# Predictions of a model fitted to DFT

With ML-r2SCAN, we obtain for Ni3Ca2 (Cmce) an interband part of Im ε(ω) at a photon energy of 5 eV of 4.32.